Estimates for ideal, clean interfaces

Q: What does surrogate r2SCAN+rVV10 give for F-43m AlP (110)/P4/nmm SrHBr (001)?
A: The work of separation is 0.2 J/m².

Task: estimate the surrogate r2SCAN+rVV10 result for Pm-3m TbZn(110) on P4/mmm TiAlN2(110) [rock salt (100)].
Answer: work of separation 1.8 J/m²

Task: estimate the surrogate r2SCAN+rVV10 result for P3_121 Te (10-10)/Pnma SnSe (100).
Answer: work of separation 0.3 J/m²

Q: What does surrogate r2SCAN+rVV10 give for Im-3m Li(100) on Fm-3m KBr(100) (remark: this method failed a lab check: work of separation)?
A: The work of separation is 0.2 J/m².